Properties predicted by machine learning for real and hypothetical materials (not simulated directly)

compound  symmetry  functional  result
brownmillerite dicalcium aluminate  -  ML-HSE06  birefringence δ 0.022
copper terbium sulfide (CuTbS2)  C2/m  ML-r²SCAN  elastic stiffness constant C13 48 GPa
Co2AlPd  P4/mmm  ML-r²SCAN  interband part of Im ε(ω) at a photon energy of 0.75 eV 36.7
ZrBO4H  P21/c  ML-r2SCAN+rVV10  energy spacing of the two uppermost valence bands 0.046 eV